Estimates, from a fitted model

# ML-estimated thermal conductivity [W/(m K)]; ML-estimated average atomic volume [Å³/atom]
Sb1.96Bi0.04SeS2 is 0.90 25
Na6Ni9P8O32 is 4.17 10.7
HBiSeO is 1.07 16.9
Ba0.999V0.001MoSe4 is 1.22 30
SrZrGeS5 is 1.15 23
GdAlSbAs is 3.70 26
NaGeBr3 is 0.54 31
YSbSe3 is 0.95 27
SrFPbPS3 is 0.75 23
La3.23Ce0.77Sb3 is 1.29 32
DyLu3NbGa5O16 is 2.26 11.9
S2Se is 2.19 26
Tl5GaGe4Se12 is 0.459 28
CuSiTe2 [I-42d] is 4.44 27
Ba5PCl7 is 0.81 33
K3Bi2Br9 is 0.331 36
Ba4Sb2RuO9 is 1.37 17.6
Rb2AgBiCl6 is 0.433 30
Al2Ca5Se6 is 1.90 26
Y0.99Nd0.01VO4 is 9.4 13.3
BaZr0.68Gd0.32O2.95 is 2.75 15.6
K2FeAs2 [Cmcm] is 1.89 28
ReAsSF10 is 1.06 15.4
RbTaTe3 [P2_1/c] is 0.56 34